Estimates, from a fitted model

Columns: ML-estimated total thermal conductivity [W/(m K)]; ML-estimated formation enthalpy [eV/at.]; ML-estimated melting temperature T_m [kelvin]; ML-estimated volume per atom [Å³]; ML-estimated bulk modulus [gigapascals]
Ti3Bi2Se2 | 1.38 -0.8 1417 22 59
KYbTe2 | 1.39 -1.5 1381 34 33.1
Ge2H6S | 4.39 0.01 291 14.8 8.1
KTl2I3 | 0.342 -0.9 661 41 14.1
GaBr5O14 | 1.88 -0.22 524 15.2 24.6
Fe2CO5 | 7.6 -1.6 1352 10.2 140
ErSr2Bi2 (P-3m1) | 1.09 -1.0 1703 34 40.2
CeZr2P2 | 9.8 -1.4 2299 21 104
EuNiSO | 3.32 -1.9 1652 16.7 75
SbTiRu | 11.7 -0.54 1779 18.8 143
RbSc0.3Er0.7Se2O6 | 1.25 -2.0 1140 16.9 33.1
Tl3SbSe3 | 0.318 -0.35 624 30 19.2
SrMg(CO3)2 | 3.14 -2.4 1340 11.3 83
VP3Se4F6 | 1.62 -1.6 577 20 15.5
HfMgSe3 | 1.74 -1.5 1554 23 57
Bi2ZnTe4 | 0.90 -0.29 875 32 33.0
KAg2I3 | 0.187 -0.76 634 36 13.1
Cu0.5225Au0.0275Ag0.4InTe2 | 1.55 -0.31 994 31 39.3
ordered K7AlVAs4.5P0.5 | 1.10 -0.62 1045 30 22.5
YAl2Fe5 (I4/mmm) | 10.1 -0.26 1508 14.5 116
BeAl1.92Fe0.08O4 | 19.7 -3.3 2044 8.3 230
Hf0.994La0.006SiO4 | 11.7 -3.6 2199 10.8 246
BiCuO2 | 2.06 -1.0 1305 16.1 80
MgMn2W2F14 | 2.09 -2.9 963 13.9 33.2
Sr2TiS3F2 | 1.59 -2.8 1433 19.4 57
Sr2SO | 5.2 -2.7 2266 22 68
La5CuSb3 | 2.31 -1.0 1754 30 60
Mg3Te2 | 3.81 -0.75 1323 27 39.0
MoCoSb | 7.1 -0.11 1484 16.7 157
Al0.81B0.19N | 11.6 -1.5 2119 9.8 216
Ti6FeSb2 | 9.6 -0.49 1833 17.5 123
Na3ErBr6 | 0.75 -2.0 868 30 16.4